Properties predicted by machine learning for known or invented materials (not calculations):

compound & symmetry & theory & conduction-band density-of-states effective mass [m_e] \\
\hline
orthorhombic NaCuSe & #62 & ML-r²SCAN & 0.264 \\
triclinic O$_{10}$H$_{9}$N & #2 & ML-r²SCAN+rVV10 & 9.6 \\
monoclinic Pr$_{2}$SiO$_{4}$Te & - & ML-r²SCAN & 2.27 \\
trigonal KIn(SeO$_{4}$)$_{2}$ & #147 & ML-r²SCAN & 0.55 \\
KNa2CeSb2 & P-3m1 & ML-r²SCAN+rVV10 & 6.5 \\
cubic Na$_{3}$HSe & #221 & ML-r²SCAN & 0.62 \\
hexagonal Ba$_{4}$H$_{6}$O & #186 & ML-r²SCAN & 3.8 \\
K3RbSb2F10 & Pcca & ML-r²SCAN & 1.99 \\
triclinic C$_{14}$H$_{12}$Sr$_{2}$N$_{4}$S$_{2}$ & #2 & ML-r²SCAN+rVV10 & 4.8 \\
CsSmZnTe3 & Cmcm & ML-r²SCAN+rVV10 & 0.88 \\
K2Na5Li5H12 & C2 & ML-r²SCAN+rVV10 & 1.33 \\
orthorhombic AlGa$_{3}$Ni$_{2}$O$_{8}$ & #63 & ML-r²SCAN+U & 0.32 \\
Na3Li3Y4Pu2O12 & C2/m & ML-r²SCAN & 7.1 \\
CsTlCdBr4 & P21/m & ML-r²SCAN+rVV10 & 1.10 \\
monoclinic As$_{2}$VSe$_{4}$ & #12 & ML-r²SCAN+rVV10 & 0.84 \\
Cs2FrAlAs2 & Ibam & ML-r²SCAN+rVV10 & 0.213 \\
monoclinic Ba$_{2}$YHoGa$_{2}$O$_{8}$ & #6 & ML-r²SCAN & 0.43 \\
orthorhombic ScAgSnS$_{3}$ & #62 & ML-r²SCAN & 1.80 \\
orthorhombic SbPdIO$_{6}$ & #61 & ML-r²SCAN+rVV10 & 1.57 \\
orthorhombic GaOI & #59 & ML-r²SCAN+rVV10 & 0.40 \\
Ba(SH)Br & P63mc & ML-r²SCAN+rVV10 & 0.96 \\
monoclinic Li$_{3}$ScAc$_{2}$Se$_{6}$ & #12 & ML-r²SCAN+rVV10 & 1.33 \\
triclinic PtZnP$_{2}$O$_{7}$ & #2 & ML-r²SCAN & 5.4 \\
CaGa2Br2Cl6 & P-3 & ML-r²SCAN+rVV10 & 0.55 \\
tetragonal Cs$_{2}$TlCoICl$_{5}$ & #139 & ML-r²SCAN+rVV10 & 7.2 \\
Sr3FeLuO6 & R-3c & ML-r²SCAN+U & 19.0 \\
monoclinic C$_{19}$H$_{16}$BrAsO & #4 & ML-r²SCAN+rVV10 & 6.0 \\
monoclinic Na$_{2}$ZrO$_{3}$ & #12 & ML-r²SCAN & 1.60 \\
monoclinic RbSrGeO$_{3}$(OH) & #4 & ML-r²SCAN & 0.43 \\
cubic Li$_{2}$MoO$_{4}$ & #227 & ML-r²SCAN & 10.9 \\
orthorhombic Ra$_{2}$Fe$_{2}$O$_{5}$ & #74 & ML-r²SCAN+U & 3.8 \\
K2RbRhCl6 & Fm-3m & ML-r²SCAN & 3.0 \\